Estimated by a model fitted to DFT

[ML-estimated HSE06] c-Si, Ag at a site normally held by Si and a single Cu interstitial side by side: energy gain upon Ag_Si(0) + Cu_i(+1) → Ag_Si–Cu_i(+1) = 0.61 eV
[ML-HSE06] polar orthorhombic HfO2 (space group Pca21), substitutional Ca on the Hf site directly beside a single Mg atom replacing Hf: energy lowering upon pairing, Ca_Hf(0) + Mg_Hf(0) → Ca_Hf–Mg_Hf(0) = 1.32 eV
[ML-estimated HSE06] anatase TiO2, Cu on Ti's site next to In on Ti's site: binding energy associated with Cu_Ti(-2) + In_Ti(-1) → Cu_Ti–In_Ti(-3) = -0.04 eV
[ML-predicted HSE06] SiC (space group P63mc), interstitial Sc, q = +3, 4H: migration enthalpy = 2.4 eV
[ML-HSE06] hexagonal La2O3, vacancy on the La sublattice in the first coordination shell of one Fe atom in place of a host La atom (remark: shallow levels aren't counted): ε(-1/-3) − E_V = 1.69 eV
[ML-HSE06] cubic BN, one Ag atom in place of a host B atom paired with F substituting for N at nearest-neighbour distance (remark: shallow levels aren't counted): transition level above valence band (0/-1) = 4.38 eV
[ML-predicted r2SCAN] bcc Ta, vacancy-mediated Bi_Ta (V_Ta partner): rate-limiting migration barrier = 1.09 eV
[surrogate HSE06] zinc-blende GaSb (space group F-43m), Ga on Sb's site next to Y on Ga's site: charge-conserving binding energy for Ga_Sb(-1) + Y_Ga(0) → Ga_Sb–Y_Ga(-1) = 0.3 eV
[estimated HSE06] zinc-blende GaP (space group F-43m), Cl interstitial next to a H_i interstitial: binding energy for Cl_i(-1) + H_i(-1) → Cl_i–H_i(-2) = 0.06 eV
[ML-predicted HSE06] ZnTe (space group F-43m), As interstitial [0], zinc-blende: migration barrier = 0.54 eV
[estimated HSE06] SiGe, Au_i in the 0 charge state, ordered zinc-blende: rate-limiting migration barrier = 0.53 eV
[estimated HSE06] β-Ga2O3, nearest-neighbour pair of one Te atom in place of a host O atom and a single N interstitial: charge-conserving binding energy for Te_O(+2) + N_i(+1) → Te_O–N_i(+3) = 0.04 eV
[estimated HSE06] In0.5Ga0.5As, with In and Ga in alternate (001) planes (the real alloy is mostly random), B atom at an interstitial site carrying total charge -1: migration energy = 1.05 eV
[ML-estimated HSE06] α-quartz SiO2, Lu on Si's site next to P on Si's site: binding energy of the pair in charge state 0 = 1.57 eV
[ML-HSE06] zinc-blende InP (space group F-43m), nearest-neighbor pair of a Mn_i interstitial and beryllium on the indium site: fixed-charge binding energy for Be_In(-1) + Mn_i(+1) → Be_In–Mn_i(0) = 0.73 eV
[surrogate HSE06] ZB GaAs, As replacing a Ga atom paired with a Ga vacancy: binding energy with the Fermi level at the conduction band's bottom = 0.48 eV
[surrogate HSE06] wurtzite GaN, vacancy of Ga next to interstitial Li: binding energy (Fermi level at the valence band's top) = 0.37 eV
[surrogate HSE06] monoclinic ZrO2 (space group P21/c), single Ni interstitial and a single Ga atom replacing Zr side by side: binding energy with the Fermi level at the host's own trapped hole's level = 0.66 eV
[ML-r2SCAN] GeO2 (space group P42/mnm), interstitial Br with charge -1, rutile: energy barrier for diffusion (excluding formation) = 0.4 eV
[ML-estimated HSE06] Hf0.5Zr0.5O2 in hafnia's polar orthorhombic form, with Hf and Zr in alternate (001) planes, Ge on Zr's site next to W on Hf's site: association energy for Ge_Zr(+1) + W_Hf(+2) → Ge_Zr–W_Hf(+3) = 0.1 eV
[ML-HSE06] diamond, complex of Ge replacing a C atom and an O_i interstitial: binding energy (positive if they attract) (between neutral defects) = 0.03 eV
[ML-estimated HSE06] InGaZnO4 (space group P2/m), Ti_Ga substitutional defect and a single Fe interstitial side by side, an ordered alloy: binding energy (positive if they attract) (Ti_Ga(+1) + Fe_i(0) → Ti_Ga–Fe_i(+1)) = 0.15 eV
[estimated HSE06] β-Si3N4, Ag on Si's site next to Ge on Si's site: binding energy (positive if they attract) (Fermi level at the valence band's top) = 0.03 eV
[estimated HSE06] zinc-blende CdTe, Hf_Cd-In_Cd pair: binding energy in the neutral charge state = 0.09 eV